Estimated by a model fitted to DFT

## 4H-silicon carbide (P6₃mc), As at the Si position paired with H at the Si position
ML-predicted HSE06 hybrid DFT results
remark: shallow levels aren't counted
transition level above valence band (0/-1): 1.32 eV

## α-Al2O3 (R-3c), Hf on Al's site next to interstitial C
ML-predicted HSE06 hybrid DFT results
remark: shallow levels aren't counted
transition level above valence band (+5/+3): 1.53 eV